Q: What does ML-r2SCAN+rVV10 give for a (102) slab of BaAg2SiS4 (I-42m, No. 121)?
A: The IP is 4.83 eV.

Q: What does ML-HSE06 give for Pb8Ti7GeO32 (Fmm2, No. 42)?
A: The formation enthalpy is -1.84 eV atom⁻¹.

Q: What does ML-r2SCAN+rVV10 give for 2L-Ti2PS2 (remark: this method failed a lab check)?
A: The work of separation W_sep is 0.371 J/m².

Q: What does ML-r²SCAN give for the (0001) surface of Sc4GaAlN2 (P-6m2)?
A: The surface energy per unit area is 1.76 J/m².

Task: estimate the ML-r²SCAN result for the crystalline Ti3Nb–SiO2 interface (remark: a learned potential made the glass).
Answer: unrelaxed W_sep 3.49 J/m²

Q: What does ML-r²SCAN give for MnNb3SiNi2 (P4_1, No. 76)?
A: The Drude plasma energy ħΩ_p is 1.59 eV.

Q: What does ML-r2SCAN+rVV10 give for a (010) slab of POH3 (P2_1/c, No. 14)?
A: The surface energy per unit area is 0.13 J/m².

Task: estimate the ML-r2SCAN+rVV10 result for MnAs2S6 (C2, No. 5) (remark: without LO-TO splitting).
Answer: top zone-centre optical mode 415 cm⁻¹

Task: estimate the ML-r²SCAN result for a PtAl2/AlN (10-10) Schottky junction.
Answer: interface energy 2.03 J/m²

Task: estimate the ML-r2SCAN+rVV10 result for TcGa2Sn (P2_1/c, No. 14) (temperature: 300).
Answer: mean κ_lat at 300 K with no phonon–isotope scattering (r2SCAN phonon BTE) 3.8 W/(m·K)

Task: estimate the ML-HSE06 + SOC result for In0.5Al0.5P/Si0.15625Ge0.84375 on Si(001) (remark: this method failed a lab check).
Answer: valence band offset (In0.5Al0.5P relative to Si0.15625Ge0.84375) -1.17 eV

Q: What does ML-HSE06 + SOC give for the Ge/In0.75Sn0.25 heterojunction on Ge(001) (remark: this method failed a lab check)?
A: The conduction band offset (In0.75Sn0.25 relative to Ge) is -0.19 eV.